Learned estimates of DFT results for materials that may not exist (not simulated directly)

crystal	theory	remark	ε(0)
amorphous Si17Te65Se18	ML-r²SCAN	a learned potential made the glass	18
glassy SiCaYON (28.8 at.% Si, 10.4 at.% Ca, 2.5 at.% Y, 30.8 at.% O and 27.4 at.% N)	ML-r²SCAN	a learned potential made the glass	10
glassy HfAlSiON (22.7 at.% Hf, 11.7 at.% Al, 2.2 at.% Si, 55.1 at.% O and 8.2 at.% N)	ML-r²SCAN	a learned potential made the glass	16
amorphous Si18Te50Se32	ML-r²SCAN	a learned potential made the glass	14
glassy Si:H (11 at.% H, 2.319 g/cm3)	ML-r²SCAN	a learned potential made the glass	16
glassy C-Al (42 at.% Al, balance C, 2.457 g/cm3)	ML-r²SCAN	a learned potential made the glass	14
amorphous Au63Ti37 oxide	ML-r²SCAN	a learned potential made the glass	21
glassy HfAlON (29.1 at.% Hf, 10.8 at.% Al, 31.9 at.% O and 28.3 at.% N)	ML-r²SCAN	a learned potential made the glass	21
glassy H-B-Hf (35 at.% B and 29 at.% Hf, balance H, 1.297 g/cm3)	ML-r²SCAN	a learned potential made the glass	12
glassy Bi-P-O (cation ratio Bi:P = 91:9)	ML-r²SCAN	a learned potential made the glass	25
glassy zirconium zinc oxide (Zr0.66Zn0.34O1.66)	ML-r²SCAN	a learned potential made the glass	22
amorphous Ta59Zn30Si11 oxide	ML-r²SCAN	a learned potential made the glass	15